Approximate values: calculated results with some random noise added.

With the approximate HSE06 hybrid DFT functional, the solute energy within In0.5Al0.5As referenced to that within InP for substitutional Fe on the Al or In site at the In0.5Al0.5As/InP(001) heterointerface (1.43×10¹⁴ cm⁻²) works out to about 0.2 eV.
The approximate HSE06 hybrid DFT prediction for the three-dimensional migration energy of migration of the zirconium interstitial in SiC (F-43m, 3C, q=+2) (remark: If the spin changes on the way, to 2 unpaired electrons, the barrier in r2SCAN could be as low as 1.84 eV) is about 2.29 eV.
Question: For Cl(S)-Vac(S) in 2H-WS2, what is the (1+/0) donor level above the valence band in approximate r2SCAN meta-GGA? Answer: about -0.15 eV.
We consider a GaSb/Al0.8125Ga0.1875As0.25Sb0.75 heterostructure on InAs(110), for which the approximate HSE06 + spin-orbit coupling valence band offset (GaSb relative to Al0.8125Ga0.1875As0.25Sb0.75) is about 0.51 eV.
Checked the approximate r2SCAN+rVV10 with HSE06 band edges conduction band offset (Pr2O3 relative to La4Ti3O12) for the Pr2O3(100) [Ia-3]/La4Ti3O12(10-14) [R-3] heterojunction (remark: 4f levels left out) and got 0.67 eV.
The predicted conduction band offset (Zn0.0625Cd0.9375Se0.125Te0.875 relative to Hg0.125Cd0.875S0.125Te0.875) for a Hg0.125Cd0.875S0.125Te0.875/Zn0.0625Cd0.9375Se0.125Te0.875 heterostructure on CdTe(110), using approximate HSE06 + spin-orbit coupling, is about 0.2 eV.
Within approximate HSE06 hybrid DFT, the (0/3-) transition level below the conduction band for Vac(Ga) in indium gallium zinc oxide InGaZnO4 (P2/m, ordered alloy) (remark: the host may rearrange around v_Ga(0); v_Ga can rearrange into a lower defect) comes to about 1.4 eV.
Using approximate r2SCAN+rVV10 with HSE06 band edges, we find that the conduction band offset (LaN relative to AlSb) for the LaN(100) [Fm-3m]/AlSb(110) [F-43m] heterojunction is about -0.8 eV.
Note on substitutional Fe on the Al or Ga site at the AlN/GaN(0001) heterointerface (2.85×10¹⁴ cm⁻²): impurity segregation energy (interface minus bulk GaN) with approximate r2SCAN meta-GGA is -0.03 eV.
